Estimated by a model fitted to DFT

At the estimated HSE06 level, Ba on Al's site next to Fe on Al's site in alpha-Al2O3 in R-3c shows a binding energy E$_{b}$ (Fermi level in the middle of the gap, positive if bound) of 0.44 eV. At the surrogate HSE06 level, a complex of a tin substitutional and an interstitial manganese atom in diamond cubic silicon (remark: shallow levels aren't counted) shows an E(+/0) - E$_{VBM}$ of 1.03 eV. According to ML-HSE06, a complex of selenium at the oxygen position and the titanium vacancy in antiferrodistortive strontium titanate has a binding energy E$_{b}$ (Fermi level at the host's own trapped hole's level, positive if bound) of 1.4 eV. At the ML-HSE06 level, Y on Cu's site next to interstitial Cr in Cu2O in Pn-3m shows a binding energy E$_{b}$ (neutral pair from neutral constituents, positive if bound) of 0.47 eV. At the surrogate HSE06 level, a complex of phosphorus at the silicon position and ruthenium at the carbon position in 4H-silicon carbide (remark: shallow levels aren't counted) shows an E(3+/2+) - E$_{VBM}$ of 0.98 eV. According to surrogate HSE06, In on Ge's site next to interstitial Ni in diamond-cubic Ge in Fd-3m has a binding energy E$_{b}$ (($\mathrm{In_{Ge}}$-$\mathrm{Ni_{i}}$)[0] from $\mathrm{In_{Ge}}$[-] + $\mathrm{Ni_{i}}$[0] + h⁺, positive if bound) of 0.39 eV. According to ML-estimated HSE06, a complex of copper at the zinc position and copper at the zinc position in wurtzite zinc oxide has a binding energy E$_{b}$ (neutral pair from neutral constituents, positive if bound) of 0.19 eV. According to estimated HSE06, a complex of a chlorine substitutional and a nitrogen substitutional in diamond (carbon) has a binding energy E$_{b}$ (($\mathrm{Cl_{C}}$-$\mathrm{N_{C}}$)[-] from $\mathrm{Cl_{C}}$[0] + $\mathrm{N_{C}}$[-], positive if bound) of 4.03 eV. According to ML-r2SCAN, diffusion of interstitial germanium in zinc-blende ZnTe in F$\bar{4}$3m (+1 charge state) has a migration barrier of 0.74 eV. At the ML-predicted HSE06 level, a complex of tin at the magnesium position and titanium at the magnesium position in B1 magnesium oxide (remark: shallow levels aren't counted) shows an E(4+/3+) - E$_{VBM}$ of 2.07 eV. At the ML-HSE06 level, a complex of beryllium at the hafnium position and tantalum at the hafnium position in o-hafnium oxide in Pca2$_{1}$ shows a binding energy E$_{b}$ (($\mathrm{Be_{Hf}}$-$\mathrm{Ta_{Hf}}$)[-] from $\mathrm{Be_{Hf}}$[2-] + $\mathrm{Ta_{Hf}}$[+], positive if bound) of 0.66 eV. According to ML-HSE06, interstitial Ni next to interstitial O in monoclinic ZrO2 in P21/c has a binding energy E$_{b}$ (($\mathrm{Ni_{i}}$-$\mathrm{O_{i}}$)[2+] from $\mathrm{Ni_{i}}$[2+] + $\mathrm{O_{i}}$[0], positive if bound) of 0.28 eV. According to surrogate HSE06, C on O's site next to interstitial Cu in cubic Y2O3 in Ia-3 (remark: shallow levels aren't counted) has an E$_{CBM}$ - E(7+/5+) of 3.71 eV. According to ML-r2SCAN, diffusion of interstitial copper in ordered zinc-blende SiGe in F$\bar{4}$3m (-1 charge state) has a migration barrier of 0.58 eV. According to surrogate r2SCAN, Pd migration by the interstitial mechanism in HfSiO4 in I41/amd (zircon-type, charge +1) has a migration barrier of 0.43 eV. According to ML-estimated HSE06, a complex of lithium at the cadmium position and tin at the cadmium position in sphalerite-type cadmium telluride (remark: shallow levels aren't counted) has an E(+/-) - E$_{VBM}$ of 1.17 eV.